C2/m Ga2O3(100) on Pnma PrScO3(100); ML-r²SCAN+rVV10 (remark: this method failed a lab check); work per unit area to separate the interface into two free surfaces 1.30 J/m²
Au(111) [Fm-3m] grown on BaAgSb(10-10) [P63/mmc]; ML-r²SCAN+rVV10 (remark: this method failed a lab check); work per unit area to separate the interface into two free surfaces 1.20 J/m²